ML-HSE predicts that CdZnMnTe3 (space group Imm2, #44) has an estimated VBM–CBM gap of 2.26 eV.